Machine-learning estimates, not calculations

ML-estimated r2SCAN+rVV10 run on Fm-3m Co2MnGe(110) on P63/mmc AgAlO2(10-10) (remark: this method failed a lab check: work of separation) finished: interfacial work of separation = 1.49 J m⁻²
ML-estimated r2SCAN+rVV10 run on film of Pd2Si (10-10) on TmAu (110) finished: interfacial work of separation = 2.92 J m⁻²
ML-estimated r2SCAN+rVV10 run on P-3m1 AgScSe2(10-12) on R-3m SmSI(0001) finished: interfacial work of separation = 0.28 J m⁻²
ML-estimated r2SCAN+rVV10 run on film of cubic HfO2 (110) on rhombohedral BaTiO3 (11-20) finished: interfacial work of separation = 2.01 J m⁻²